1. Fm-3m CaS(100) on Fd-3m Ge(110): ML-r²SCAN+rVV10 with HSE06 band edges valence offset (film less substrate) -2.2 eV
2. Pnma BaSi2O5(100) on Fd-3m C(111), fit 3: ML-r²SCAN+rVV10 with HSE06 band edges valence offset (film less substrate) 0.9 eV
3. cubic NaBr(100)/tetragonal SnO₂(110): ML-r²SCAN+rVV10 with HSE06 band edges valence offset (film less substrate) 0.9 eV
4. F-43m TiCoSb(110) on I-42d CuInS2(110): ML-r²SCAN+rVV10 with HSE06 band edges valence offset (film less substrate) 0.3 eV
5. R-3m B6As(10-11) on Fm-3m BaS(100): ML-r²SCAN+rVV10 with HSE06 band edges valence offset (film less substrate) 0.6 eV
6. monoclinic Cu₂SiSe₃(010)/fluorite CaF₂(110), coincidence cell 2: ML-r²SCAN+rVV10 with HSE06 band edges valence offset (film less substrate) 5.7 eV
7. trigonal Er₂O₂Se(0001)/cubic Ge(100): ML-r²SCAN+rVV10 with HSE06 band edges (remark: 4f levels left out) valence offset (film less substrate) -1.5 eV
8. cubic RbCl(100)/cubic InP(110): ML-r²SCAN+rVV10 with HSE06 band edges valence offset (film less substrate) -2.8 eV